amorphous Sb54Ti46 oxide by ML-r²SCAN with HSE06's shift (remark: a learned potential made the glass; this method failed a lab check) → refractive index at 633 nm 2.176
Mg₃Co₂Ge₃ (magnesium cobalt germanide) [No. 65] by ML-r²SCAN → log moment slope with log volume 4.55